Properties predicted by machine learning for possibly hypothetical materials (not calculations):

RbNbO2 (space group P-1) / ML-HSE06 / estimated SOC-corrected minimum direct gap 1.52 eV